Machine-learning estimates, not calculations

crystal  symmetry  system  method  remark  result
monoclinic HfO2  -  Ta substituting for Hf directly beside Ag at a site normally held by Hf  ML-estimated HSE06  -  fixed-charge binding energy (q = -3) 0.23 eV
wurtzite GaN  P63mc  O on N's site next to interstitial Na  ML-HSE06  -  defect-pair binding energy for O_N(+1) + Na_i(+1) → O_N–Na_i(+2) -0.53 eV
α-Al2O3  -  Sn substituting for Al directly beside a vacancy left by a missing Al atom  surrogate HSE06  shallow levels aren't counted  ε(+2/+1) above the valence band maximum 0.56 eV
4H-SiC  -  B substituting for C directly beside Sb at a site normally held by Si  ML-HSE06  -  binding energy associated with B_C(0) + Sb_Si(+1) → B_C–Sb_Si(+1) 0.6 eV